# Values estimated by a neural network

- MgSe (Pnma): ML-r²SCAN+rVV10 electron effective mass along the c axis 0.239 m_0
- Ce₈CrSi₂Sb₃ (Fmm2): ML-r2SCAN resistivity scaling figure of merit ρλ for the best axis 38.3 ×10⁻¹⁶ Ω m²
- Ti₂CuZn₈ (C2/m): ML-r2SCAN R at λ = 550 nm 51.7 %
- Tc₂O₅(SO₄)₂ (Pba2): ML-HSE06 estimated Eg (direct) 3.53 eV
- YCuSe2 (Imm2): ML-r²SCAN with spin–orbit coupling spin-splitting strength α in the conduction band 0.0915 eV Å
- Mg2Zn9Cu (P4/mmm): ML-r2SCAN bulk modulus under hydrostatic loading 76 GPa
- SrTa₂N₄ (Cc): ML-r²SCAN with spin–orbit coupling r2SCAN band gap with spin-orbit coupling 2.90 eV
- Zr₅Au₄Ir (P4/mmm): ML-r2SCAN R at λ = 650 nm 64.5 %
- Sc4V2Fe3Ru2Rh5 (Pmmm): ML-r2SCAN ε2^inter(0.5 eV) 48
- Ho₄CdS₂ (Cmcm): ML-r2SCAN crystallographic density Dx 8.12 g/cm³
- Ho3Al21Ga4Pd28 (Pmmm): ML-r2SCAN mean imaginary part of the interband dielectric function from 800 to 2500 nm 36.2
- Ti₄Nb₃GaAlC₆ (P2/m): ML-r2SCAN cohesive energy of the solid 6.85 eV/atom